Sn2WP4(0001) slab (R3m, #160); ML-r²SCAN; ionization energy 5.28 eV
MgHfZn2 (P4/mmm), (312) surface; ML-r²SCAN; work function 3.88 eV
WInNaF6(1 0 1) slab (P-1, #2); ML-r2SCAN+U; ionization energy 5.62 eV
Sn2BaO5 (Cm, #8); ML-HSE (remark: without LO-TO splitting); highest zone-center phonon 754 cm⁻¹
PtSe2 (0001) [P-3m1] on top of Th2N2Te (101) [I4/mmm]; ML-r2SCAN+rVV10 (remark: this method failed a lab check); work of separation 0.52 J/m²
AgBe2GaTe4 (I-42m); ML-r2SCAN+rVV10, without spin-orbit coupling, over all directions; electron effective mass 0.39 electron masses
SnBa2Te4 (Ama2, #40); ML-r2SCAN+rVV10; predicted band gap 1.26 eV
Ir3Al9TaN6 (P6422, #181); ML-r²SCAN; plasma frequency 2.68 eV
crystalline MoC/a-ZrO2 interface, with 2 O/nm² at the interface; ML-r²SCAN (remark: a learned potential made the glass); unrelaxed work of separation 3.08 J/m²
HgIn6Ba2Te9O3 (P-1, #2); ML-DD-r2SCANH with spin-orbit coupling; predicted band gap 1.84 eV
Zr2TeS2O (F-43m, #216); ML-HSE; electronic permittivity 9.6
Ca3CO (Pm-3m, #221); ML-HSE; predicted band gap 0.88 eV